A fitted model's guesses for possibly hypothetical materials (not simulated directly).

- monoclinic BiCuO2 (P21/c), at 300 K: ML-r2SCAN lattice contribution to thermal conductivity in the isotopically pure limit 2.6 W/(m K)
- cubic Sn3Ge4Si (P-43m), temperature: 300: ML-r2SCAN+rVV10 average lattice thermal conductivity κL at room temperature without isotope scattering (Boltzmann transport equation, r2SCAN) 32 W/(m K)
- monoclinic Tl4O(CO3) (C2/m), at 300 K: ML-r2SCAN lattice contribution to thermal conductivity in the isotopically pure limit 0.7 W/(m K)
- triclinic Gd12Al12O35 (P1), at 300 K: ML-r2SCAN lattice contribution to thermal conductivity in the isotopically pure limit 7 W/(m K)
- monoclinic Ca2EuRuO6 (Pc), at 300 K: ML-r2SCAN lattice contribution to thermal conductivity in the isotopically pure limit 2.5 W/(m K)
- cubic Ra2CaMoO6 (Fm-3m): ML-r2SCAN average lattice thermal conductivity κL at room temperature without isotope scattering (Boltzmann transport equation, r2SCAN) 4 W/(m K)
- orthorhombic GeSeS3 (Pbcm), at 300 K: ML-r2SCAN+rVV10 lattice contribution to thermal conductivity in the isotopically pure limit 2.3 W/(m K)
- tetragonal MnGeO4 (I41md), at 300 K: ML-r2SCAN+U lattice contribution to thermal conductivity in the isotopically pure limit 34 W/(m K)
- tetragonal CaSrMg2O5 (P4/mmm), at 300 K: ML-r2SCAN+U lattice contribution to thermal conductivity in the isotopically pure limit 5 W/(m K)
- monoclinic K3YUTa2O11 (P2), temperature: 300: ML-r2SCAN average lattice thermal conductivity κL at room temperature without isotope scattering (Boltzmann transport equation, r2SCAN) 2.0 W/(m K)
- potassium jarosite (KFe3(SO4)2(OH)6), at 300 K: ML-r2SCAN+U lattice contribution to thermal conductivity in the isotopically pure limit 2.6 W/(m K)
- cubic SrAs2 (F-43m), at 300 K: ML-r2SCAN lattice contribution to thermal conductivity in the isotopically pure limit 0.8 W/(m K)
- monoclinic CdVMoO6 (C2/m), at 300 K: ML-r2SCAN+U lattice contribution to thermal conductivity in the isotopically pure limit 3.1 W/(m K)
- trigonal SrAlIO6 (P312), temperature: 300: ML-r2SCAN average lattice thermal conductivity κL at room temperature without isotope scattering (Boltzmann transport equation, r2SCAN) 9 W/(m K)
- tetragonal Cu4HfSe4 (I-42m), temperature: 300: ML-r2SCAN+rVV10 average lattice thermal conductivity κL at room temperature without isotope scattering (Boltzmann transport equation, r2SCAN) 2.3 W/(m K)
- tetragonal Hg2SO4 (P4122), at 300 K: ML-r2SCAN+U lattice contribution to thermal conductivity in the isotopically pure limit 0.9 W/(m K)
- hexagonal BiMnO2I (P63/m), at 300 K: ML-r2SCAN lattice contribution to thermal conductivity in the isotopically pure limit 1.7 W/(m K)
- rhombohedral CaMgTe2 (R-3m), at 300 K: ML-r2SCAN+rVV10 lattice contribution to thermal conductivity in the isotopically pure limit 4 W/(m K)
- triclinic Pr2SiO4(TiN2) (P-1): ML-r2SCAN average lattice thermal conductivity κL at room temperature without isotope scattering (Boltzmann transport equation, r2SCAN) 3.2 W/(m K)
- CdGa4As4S (R3m): ML-r2SCAN+rVV10 average lattice thermal conductivity κL at room temperature without isotope scattering (Boltzmann transport equation, r2SCAN) 17 W/(m K)
- Na12B4Se3S9 (P21/c), at 300 K: ML-r2SCAN+rVV10 lattice contribution to thermal conductivity in the isotopically pure limit 0.6 W/(m K)
- monoclinic Tl2Cu2PuS4 (C2/m), temperature: 300: ML-r2SCAN average lattice thermal conductivity κL at room temperature without isotope scattering (Boltzmann transport equation, r2SCAN) 0.8 W/(m K)
- tetragonal NaGaSeS (I4/mcm), at 300 K: ML-r2SCAN lattice contribution to thermal conductivity in the isotopically pure limit 1.6 W/(m K)
- AgFeCl3 (R-3): ML-r2SCAN+rVV10 average lattice thermal conductivity κL at room temperature without isotope scattering (Boltzmann transport equation, r2SCAN) 0.9 W/(m K)
- monoclinic GaAlP12N22 (Pm): ML-r2SCAN+rVV10 average lattice thermal conductivity κL at room temperature without isotope scattering (Boltzmann transport equation, r2SCAN) 27 W/(m K)
- orthorhombic FrNd2CuS4 (Cmcm), at 300 K: ML-r2SCAN lattice contribution to thermal conductivity in the isotopically pure limit 2.2 W/(m K)
- triclinic C24H26N8 (P-1), at 300 K: ML-r2SCAN+rVV10 lattice contribution to thermal conductivity in the isotopically pure limit 1.7 W/(m K)
- Ba2CeUMoO9 (C2), at 300 K: ML-r2SCAN+U lattice contribution to thermal conductivity in the isotopically pure limit 2.4 W/(m K)
- rhombohedral BiYTe2S (R3m), at 300 K: ML-r2SCAN+rVV10 lattice contribution to thermal conductivity in the isotopically pure limit 2.6 W/(m K)
- cubic Ba6ThO8 (Fm-3m), temperature: 300: ML-r2SCAN average lattice thermal conductivity κL at room temperature without isotope scattering (Boltzmann transport equation, r2SCAN) 1.6 W/(m K)
- orthorhombic Cs6Ni3Sb2P4 (Cmcm), temperature: 300: ML-r2SCAN average lattice thermal conductivity κL at room temperature without isotope scattering (Boltzmann transport equation, r2SCAN) 0.5 W/(m K)
- CuWO4 (P2/c): ML-r2SCAN average lattice thermal conductivity κL at room temperature without isotope scattering (Boltzmann transport equation, r2SCAN) 7 W/(m K)